Machine-learning estimates, not calculations

film of I4/mmm Bi$_2$O$_2$Te(101) on R$\bar{3}$m BaNiF$_6$(10$\bar{1}$0)
functional: surrogate r2SCAN+rVV10
work of separation: 0.76 J/m2

film of I4/mcm W$_2$B(101) on R$\bar{3}$m Ti$_5$Al$_2$C$_3$(0001)
functional: surrogate r2SCAN+rVV10
work of separation: 5.09 J/m2

film of Pm$\bar{3}$m TbMg(100) on P$\bar{3}$m1 Sm$_2$O$_2$S(01$\bar{1}$1)
functional: surrogate r2SCAN+rVV10
remark: this method failed a lab check: work of separation
work of separation: 1.95 J/m2

film of Fm$\bar{3}$m Pt(110) on Fd$\bar{3}$m Ge(100)
functional: surrogate r2SCAN+rVV10
remark: this method failed a lab check: work of separation
work of separation: 4.43 J/m2

film of P4$_2$/m PdS(001) on P4$_2$/mnm TiO$_2$(100)
functional: surrogate r2SCAN+rVV10
work of separation: 0.52 J/m2

film of Fm$\bar{3}$m Co(100) on Pnma Pt$_3$Ge$_2$(001)
functional: surrogate r2SCAN+rVV10
work of separation: 2.82 J/m2

film of R$\bar{3}$m Sb$_2$Te$_3$(0001) on P6$_3$/mmc WS$_2$(0001)
functional: surrogate r2SCAN+rVV10
work of separation: 0.27 J/m2

Ba(110) coating on baddeleyite-type HfO$_2$(111)
functional: surrogate r2SCAN+rVV10
remark: this method failed a lab check: a work of adhesion's change between two substrates
work of separation: 0.89 J/m2